1. Ta<sub>4</sub>Er<sub>9</sub>Sr<sub>2</sub>Sb<sub>3</sub>O<sub>21</sub> in No. 1: ML-r2SCAN meta-GGA clamped-ion dielectric permittivity ε(∞) 6.3
2. cesium tetrafluoroaluminate (CsAlF<sub>4</sub>) in No. 189: ML-r2SCAN meta-GGA clamped-ion dielectric permittivity ε(∞) 2.1